{"formula": "junction between Sr₀.₅Pb₀.₅Zr₀.₅Sn₀.₅O₃ and Ca₀.₅Pb₀.₅SnO₃ (substrate: YIn₀.₇₅Lu₀.₂₅O₃(001))", "xc": "an ML model of a dielectric-dependent hybrid+SOC", "remark": "this method failed a lab check", "valence-band edge of Sr₀.₅Pb₀.₅Zr₀.₅Sn₀.₅O₃ above that of Ca₀.₅Pb₀.₅SnO₃ [eV]": -0.06}
{"formula": "P63/mmc SrAgP(0001) on Immm LiC(101)", "xc": "ML-r2SCAN+rVV10 with HSE06 band edges", "valence-band edge of SrAgP above that of LiC [eV]": 4.28}